Estimated by a model fitted to DFT

[estimated HSE] AlN, V_{N}-V_{N} pair: binding energy (positive if bound) for V_{N} (q = -1) + V_{N} (q = -1) ⇌ (V_{N}-V_{N}) (q = -2) = 0.97 eV
[estimated HSE] ferroelectric orthorhombic HfO₂, P_{Hf}-Se_{O} pair: binding energy (positive if bound) for neutral pair from neutral constituents = 1.3 eV
[estimated HSE] 4H-SiC, F_{C}-Clᵢ pair (remark: shallow levels aren't counted): charge-state transition level (0/−) referenced to the VBM = 2.97 eV
[ML-predicted r²SCAN] Al (Fm-3m), Cu migration by the vacancy mechanism, fcc, on Al's site, paired with a vacancy of Al: migration barrier = 0.79 eV